Approximate values from a learned model for materials that may not exist (not calculations).

amorphous AuTaSi (atomic ratio Au:Ta:Si = 79:10:11)
functional: ML-r²SCAN
remark: a learned potential made the glass
formation energy E_f: -0.06 eV atom⁻¹

amorphous FeBP (atomic ratio Fe:B:P = 73:13:14)
functional: ML-r²SCAN
remark: a learned potential made the glass
formation energy E_f: -0.08 eV atom⁻¹

amorphous AlH (atomic ratio Al:H = 63:37, mass density 2.041 g cm⁻³)
functional: ML-r2SCAN+rVV10
remark: a learned potential made the glass
formation energy E_f: 0.01 eV atom⁻¹

amorphous GeSiAsP (atomic ratio Ge:Si:As:P = 33:5:51:11)
functional: ML-r2SCAN+rVV10
remark: a learned potential made the glass
formation energy E_f: 0.06 eV atom⁻¹

amorphous Ti₁₇.₆B₁₁.₇Si₉.₈O₃₇.₇N₂₃.₁
functional: ML-r2SCAN+rVV10
remark: a learned potential made the glass
formation energy E_f: -2.24 eV atom⁻¹

amorphous BiGaSeS (atomic ratio Bi:Ga:Se:S = 29:24:42:5)
functional: ML-r2SCAN+rVV10
remark: a learned potential made the glass
formation energy E_f: -0.40 eV atom⁻¹

amorphous GaSbTe (atomic ratio Ga:Sb:Te = 27:64:9)
functional: ML-r2SCAN+rVV10
remark: a learned potential made the glass
formation energy E_f: 0.01 eV atom⁻¹

amorphous NiN (atomic ratio Ni:N = 44:56)
functional: ML-r²SCAN
remark: a learned potential made the glass
formation energy E_f: 0.17 eV atom⁻¹

a-Co₀.₆₆Ni₀.₁₅Ta₀.₁₄B₀.₀₅
functional: ML-r²SCAN
remark: a learned potential made the glass
formation energy E_f: 0.04 eV atom⁻¹

amorphous Zr72Nb24B4
functional: ML-r²SCAN
remark: a learned potential made the glass
formation energy E_f: 0.12 eV atom⁻¹

amorphous ZnGe (atomic ratio Zn:Ge = 72:28)
functional: ML-r²SCAN
remark: a learned potential made the glass
formation energy E_f: 0.17 eV atom⁻¹

amorphous CoNiTa (atomic ratio Co:Ni:Ta = 66:25:9)
functional: ML-r²SCAN
remark: a learned potential made the glass
formation energy E_f: 0.07 eV atom⁻¹